Os(0001) deposited on ZrO2(001) (baddeleyite structure)
functional: ML-r²SCAN+rVV10 with HSE06 band edges
electron barrier: 1.71 eV

a-Si32.4Ta4.4O37.9N25.3
functional: ML-DFT-r2SCAN
remark: a learned potential made the glass
formation energy: -2.05 eV/atom